Estimates, from a fitted model

Each compound, then its ML-estimated formation enthalpy [eV per atom]
Mo3C2: -0.15
Fm-3m Rb2KNdCl6: -2.42
CdTeO4 (cadmium tellurate): -1.27
VSe4: -0.44
Zr5Mn3: -0.15
Fm-3m Zn2Si: -0.05
MgTeO4: -1.88
Zn(SbF6)F: -2.45
CuH2MoO5: -1.42
K2Hf2BeAg4F16: -2.89
Sc2Mn3Ge3O12: -2.54
CoCd2: 0.09
Mn6Ce: -0.11
BiSe0.35S0.65I: -0.39
PdAs: -0.40
NBr: 0.23